Estimated by a model fitted to DFT

When P4/mmm TiAlN2(001) [rock salt (100)] on F-43m ThNiSn(110) is calculated with ML-r2SCAN+rVV10 (remark: this method failed a lab check: work of separation), the separation work is 1.8 J/m^2.
We ran ML-r2SCAN+rVV10 on a cubic SrN₂O₆(100)/pyrochlore La₂Sn₂O₇(100) junction and found that its separation work is 0.8 J/m^2.
We ran ML-r2SCAN+rVV10 on Fd-3m LaRh2(111) on C2/m Pt3Si(11-1) and found that its separation work is 3.5 J/m^2.
When a tetragonal Ir₃Si(101)/tetragonal WSi₂(110) junction is calculated with ML-r2SCAN+rVV10, the separation work is 4.7 J/m^2.
When a trigonal Ti₃O(101̄0)/tetragonal FePd(101) junction is calculated with ML-r2SCAN+rVV10, the separation work is 3.5 J/m^2.
We ran ML-r2SCAN+rVV10 on a rhombohedral Sb(011̄5)/hexagonal CdSe(0001)A junction (remark: this method failed a lab check: work of separation) and found that its separation work is 0.6 J/m^2.
When a cubic Ca(100)/fluorite-type NiSi₂(111) junction is calculated with ML-r2SCAN+rVV10, the separation work is 2.3 J/m^2.
We ran ML-r2SCAN+rVV10 on Au(001) on top of In₂O₃(0001) (corundum structure) (remark: this method failed a lab check: a work of adhesion's change between two substrates) and found that its ideal work of separation (W_sep) is 1.1 J/m^2.
When a CrB-type TaB(111)/cubic ZrRu(110) junction is calculated with ML-r2SCAN+rVV10, the separation work is 4.9 J/m^2.
When a hexagonal MoN(101̄0)/tetragonal AgAlS₂(101) junction is calculated with ML-r2SCAN+rVV10 (remark: this method failed a lab check: work of separation), the separation work is 1.5 J/m^2.
When a hexagonal Ti₂InN(0001)/hexagonal GaN(0001)A junction is calculated with ML-r2SCAN+rVV10 (remark: this method failed a lab check: work of separation), the separation work is 4.9 J/m^2.
We ran ML-r2SCAN+rVV10 on Pt(001) on WO2(100) (tugarinovite structure) (remark: this method has passed no lab check, and failed one on pairs that react) and found that its ideal work of separation (W_sep) is 2.3 J/m^2.
We ran ML-r2SCAN+rVV10 on CuPd(110) on top of CaTiO₃(100) (orthorhombic perovskite type) (remark: this method failed a lab check: a work of adhesion's change between two substrates) and found that its ideal work of separation (W_sep) is 1.1 J/m^2.
When a hexagonal WC(101̄1)/cubic ZrB₁₂(100) junction is calculated with ML-r2SCAN+rVV10, the separation work is 4.6 J/m^2.
We ran ML-r2SCAN+rVV10 on an orthorhombic Nb₃B₄(001)/rock-salt NaI(100) junction (remark: this method failed a lab check: work of separation) and found that its separation work is 0.7 J/m^2.
When a tetragonal InBi(102)/cubic LaPt₂(111) junction is calculated with ML-r2SCAN+rVV10, the separation work is 1.9 J/m^2.